# Predictions of a model fitted to DFT for real and hypothetical materials

Compound	Symmetry	System	Theory	Remark	Result
monolayer ZrNCl on In(001)	-	-	ML-r2SCAN+rVV10 with HSE06 band edges	this method failed a lab check	Schottky barrier height for electrons 0.18 eV
solid solution of cadmium in tantalum at a temperature of 600 K	-	-	ML-r²SCAN	-	intergranular segregation free energy -0.42 eV
bilayer Pd5AlI2	-	-	ML-r2SCAN+rVV10	this method failed a lab check	separation work 0.385 J m-2
Sc3Au4In	P4/mmm	(001) surface	ML-r²SCAN	-	E<sub>vac</sub> − E<sub>F</sub> 4.29 eV
CuCo7	Fm-3m	(111) surface	ML-RPBE	-	E<sub>ads</sub>(H) from RPBE -0.44 eV
NaGeSiN<sub>3</sub> (0 0 1) surface	P2<sub>1</sub>	from the bulk band edges	ML-HSE	-	valence band maximum below the vacuum level 6.21 eV
YCuOSe	P4/nmm	zirconium substituting for yttrium	ML-DD-RSH-CAM	further charges may be stable	(0/-1) CTL above the VBM 2.58 eV
Sr2PtIr	P63/mmc	-	ML-r2SCAN+rVV10	-	formation enthalpy -0.48 eV per atom
amorphous SiO2/HfO2 with an oxide layer of 50% Ag and 50% Zr	-	-	ML-r²SCAN	a learned potential made the glass; this method failed a lab check; the HfO2 is largely crystalline	gate threshold voltage shift -0.677 V
orthorhombic perovskite GdGaO<sub>3</sub>(001)/cubic Si(110) heterostructure, coincidence cell 2	-	-	ML-r2SCAN+rVV10 with HSE06 band edges	4f levels left out	VBO (film relative to the substrate) -3.84 eV
Ba<sub>4</sub>Al<sub>2</sub>InGaO<sub>12</sub>	R-3	-	ML-r²SCAN	-	formation enthalpy -2.51 eV per atom
CaCuScSeS2	Cmcm	-	ML-r²SCAN	-	optical dielectric constant calculated with r2SCAN 7.37
RhSeAs	P21/c	interstitial H, in the growth that favours it most	ML-r2SCAN with HSE06 band edges	further charges may be stable	formation energy with the Fermi level at midgap 1.61 eV
PbCO<sub>3</sub>	Pnma	silicon substituting for oxygen	ML-r2SCAN with HSE06 band edges	further charges may be stable	(+1/0) CTL above the VBM 2.48 eV
cubic ZrN(100) on top of tetragonal BaHfN<sub>2</sub>(001)	-	-	ML-r2SCAN+rVV10	this method failed a lab check	interface separation energy 0.79 J m-2
K<sub>14</sub>LuBi<sub>7</sub>PbO<sub>23</sub>	P6<sub>3</sub>mc	-	ML-r²SCAN	-	bulk modulus 43.8 GPa